Estimates, from a fitted model

Each compound, then its ML-estimated band gap [electronvolts]
Eu₂MnGe₂S₅.₈₈Se₀.₁₂O (P-42₁m) | 2.36
In1.85Ag0.18S2.82 | 2.01
CsSn0.06Ge0.94Br3 (R3m) | 2.38
NdReWO₈ | 2.91
Mg₄.₂Cr₂.₈Te₄O₁₉ | 2.82
Al0.135Ga0.365In0.5P0.75Sb0.25 | 1.47
ScY₃S₆ | 2.15
AlAs₀.₂₂P₀.₇₈ | 2.25